# Neural-network predictions for materials that may not exist

[ML-r²SCAN+rVV10] orthorhombic InNp6Te2 (Amm2, #38): Fermi velocity v_F (rms) = 1.8 ×10⁵ m/s